Machine-learning estimates for known or invented materials (not calculations)

lanthanum rhodium selenide (LaRh₄Se₈) (space group R-3m, no. 166); ML-r²SCAN; −ε′/ε″ (633 nm): 0.00
Ba₂Pd₄ZnGa₃ intermetallic (space group P-4m2, no. 115); ML-r²SCAN; −ε′/ε″ (633 nm): 0.80